According to ML-r2SCAN+rVV10, Bi₁₀Mn₃NbTe₁₃ (space group R3m, No. 160) has a hydrostatic bulk modulus of 33 GPa.
At the ML-r2SCAN level, RuScZn₄ (space group F4̄3m, No. 216) shows a hydrostatic bulk modulus of 138 GPa.
At the ML-r2SCAN level, ScAl6GaAs8 (space group P-43m) shows a hydrostatic bulk modulus of 72 GPa.
According to ML-r2SCAN, Cu₄InNb₅ (space group P4/mmm, No. 123) has a hydrostatic bulk modulus of 158 GPa.
At the ML-r2SCAN level, AgGdNi (space group P4̄n2, No. 118) shows a hydrostatic bulk modulus of 89 GPa.
At the ML-r2SCAN level, Cd₃In₂Mg₃Pd (space group P4mm, No. 99) shows a hydrostatic bulk modulus of 56 GPa.
According to ML-r2SCAN+rVV10, Ba₄Ge₉Pt₃Se₈Te₂₄ (space group P4̄, No. 81) has a hydrostatic bulk modulus of 27 GPa.
At the ML-r2SCAN level, Cu₄GaMoRu₃ (space group P3̄, No. 147) shows a hydrostatic bulk modulus of 214 GPa.
At the ML-r2SCAN+rVV10 level, C₁₀H₉AgF₃N₃O₃S (space group P1̄, No. 2) shows a hydrostatic bulk modulus of 13 GPa.
According to ML-r2SCAN, SiWZn (space group P3₂12, No. 153) has a hydrostatic bulk modulus of 205 GPa.
At the ML-r2SCAN+U level, MnO₇P₂ (space group P2₁/c, No. 14) shows a hydrostatic bulk modulus of 81 GPa.
At the ML-r2SCAN level, Bi₆Pt₄Zn₅ (space group Immm, No. 71) shows a hydrostatic bulk modulus of 85 GPa.